Calculated results with some random noise added

[approximate HSE06 hybrid DFT] α-Al2O3 [R-3c], C on O's site next to interstitial Cu (remark: a level of C_O–Cu_i may be missing): binding energy Eb for (C_O–Cu_i)^+ formed from C_O^0 + Cu_i^+ (positive if bound) = 1.66 eV
[approximate HSE06 hybrid DFT] monoclinic HfO2, complex formed by W replacing Hf and Y replacing Hf: binding energy Eb for (W_Hf–Y_Hf)^0 formed from W_Hf^+ + Y_Hf^- (positive if bound) = 0.33 eV